# Properties predicted by machine learning for known or invented materials (not calculations)

Ac3Mo4O16F (P-1, No. 2), point defect F_O, growth conditions giving the lowest defect formation energy / ML-r2SCAN with HSE06 band edges (remark: further charges may be stable) / defect formation energy at mid-gap: 0.03 eV